These calculated values have been blurred a little, so none is exact.

For the N<sub>B</sub>-O<sub>N</sub> associate in h-boron nitride (P6<sub>3</sub>/mmc, No. 194) (remark: the host may rearrange around N_B(-1)), the binding energy ((N<sub>B</sub>–O<sub>N</sub>)<sup>-1</sup> formed from N<sub>B</sub><sup>-1</sup> + O<sub>N</sub><sup>0</sup>, positive means attraction) expected from approximate HSE06 is about 4.41 eV.
For the binding energy ((Be<sub>Al</sub>–Ca<sub>Al</sub>)<sup>+1</sup> formed from Be<sub>Al</sub><sup>0</sup> + Ca<sub>Al</sub><sup>+1</sup>, positive means attraction) for Be on Al's site next to Ca on Al's site in wurtzite AlN (P63mc) (remark: the host may rearrange around Be_Al–Ca_Al(+1)), the approximate HSE06 value is about 0.49 eV.
The binding energy (E<sub>F</sub> at the CBM, positive means attraction) for Hf on Al's site next to N on O's site in rhombohedral LaAlO3 (R-3c), according to approximate HSE06, is 0.54 eV.
Turning to the As<sub>Si</sub>-P<sub>Si</sub> associate in 4H-silicon carbide, the approximate HSE06 binding energy (E<sub>F</sub> at the VBM, positive means attraction) amounts to about -0.5 eV.
Using approximate PBE0, we find that the binding energy ((Y<sub>Zr</sub>–H<sub>i</sub>)<sup>-2</sup> formed from Y<sub>Zr</sub><sup>-1</sup> + H<sub>i</sub><sup>-1</sup>, positive means attraction) for the Y<sub>Zr</sub>-H<sub>i</sub> associate in ZrSiO<sub>4</sub> (zirconium silicate) (I4<sub>1</sub>/amd, No. 141) is -0.50 eV.
